ML-r2SCAN gives Ca3TeO6 (R3, #146) a Debye temperature of the mean phonon frequency of 673 K.
ML-r2SCAN+rVV10 predicts that Sc3TaS8 (R-3m, #166) has a Debye temperature of the mean phonon frequency of 422 K.
ML-r2SCAN gives CrBiSe (Pbca, #61) a Debye temperature of the mean phonon frequency of 267 K.
ML-r2SCAN gives Cr2AlBiS6 (Pmm2, #25) a Debye temperature of the mean phonon frequency of 460 K.
ML-r2SCAN gives Ga2SiO5 (Pnnm, #58) a Debye temperature of the mean phonon frequency of 874 K.
ML-r2SCAN+rVV10 gives Ag3La2Na12As7 (Cmcm, #63) a Debye temperature of the mean phonon frequency of 250 K.
ML-r2SCAN gives Ta2Hg2O7 (Fd-3m, #227) a Debye temperature of the mean phonon frequency of 585 K.
ML-r2SCAN gives PtFe2O4 (P4/ncc, #130) a Debye temperature of the mean phonon frequency of 668 K.